- triclinic C₁₀H₂₃NOZn in P1̄: ML-DFT-HSE06 estimated band gap 5.6 eV
- trigonal Bi₂O₉PbTi₂Zn in P3c1: ML-DFT-HSE06 estimated band gap 3.7 eV
- cubic AsBa₂O₆Sc in Fm3̄m: ML-DFT-HSE06 estimated band gap 4.7 eV
- Sr2RuH6 in Fm-3m: ML-GW (G0W0 from HSE06) estimated band gap 4.6 eV
- trigonal AlO₆ScTe in P312: ML-DFT-HSE06 estimated band gap 5.3 eV
- rhombohedral B₂InLuO₆ in R3̄: ML-DD-r2SCANH with spin-orbit coupling estimated band gap 7.3 eV
- PbHg6Al8Te20 in I-4: ML-DFT-HSE06 estimated band gap 0.9 eV
- trigonal InO₆SbSn in P3̄1c: ML-DFT-HSE06 estimated band gap 3.1 eV
- monoclinic Ge₈HfSe₃₂Sn₂₃ in P2₁/m: ML-DFT-HSE06 estimated band gap 0.5 eV
- orthorhombic Al₆Mg₅O₁₄ in Cmc2₁: ML-DFT-HSE06 estimated band gap 5.8 eV
- orthorhombic ScYZn₆ in Pmm2: ML-DFT-HSE06 estimated band gap 0.0 eV
- monoclinic Ir₂Mg₆O₁₂Pu in C2/m: ML-DFT-HSE06 estimated band gap 1.0 eV
- Fr3KBr3Cl in Imm2: ML-DFT-HSE06 estimated band gap 5.0 eV
- monoclinic B₂CrCu₂H₅N₅O₅ in P2₁/c: ML-DFT-HSE06 estimated band gap 2.4 eV
- rhombohedral As₃Sb₉Si₄ in R3: ML-G0W0 with spin-orbit coupling estimated band gap 0.9 eV
- rhombohedral AsLa₃Te₃ in R3̄m: ML-DFT-HSE06 estimated band gap 1.0 eV
- trigonal Al₂Be₆Ga₈Mg₃N₁₆ in P3̄m1: ML-DFT-HSE06 estimated band gap 3.2 eV
- rhombohedral C₁₂H₉O₃PRu in R3c: ML-DFT-HSE06 estimated band gap 4.3 eV
- monoclinic AlC₂₃NSi₂₃ in Cm: ML-DFT-HSE06 estimated band gap 2.9 eV
- tetragonal Cl₆IMg₂Rb₃ in I4/mmm: ML-DFT-HSE06 estimated band gap 4.9 eV
- hexagonal CN₅TaTi₄ in P6₃mc: ML-DFT-HSE06 estimated band gap 0.0 eV
- triclinic FeGe₄KNaO₁₀ in P1̄: ML-DFT-HSE06 estimated band gap 1.9 eV
- triclinic S₁₈Ta₃Y₇ in P1̄: ML-DFT-HSE06 estimated band gap 1.8 eV
- monoclinic AgFMoO₃ in P2₁/m: ML-DFT-HSE06 estimated band gap 3.2 eV